* ZrRu2 deposited on 4H-SiC(0001): ML-r2SCAN with HSE06 band edges (remark: this method failed a lab check) electron Schottky barrier 1.09 eV
* ScRu deposited on InP(100): ML-r2SCAN with HSE06 band edges (remark: this method failed a lab check) electron Schottky barrier 0.15 eV
* Hf2Si deposited on InGaP2(110): ML-r2SCAN with HSE06 band edges (remark: this method failed a lab check) electron Schottky barrier 0.75 eV
* YGa6 deposited on 6H-SiC(0001): ML-r2SCAN with HSE06 band edges (remark: this method failed a lab check) electron Schottky barrier 0.91 eV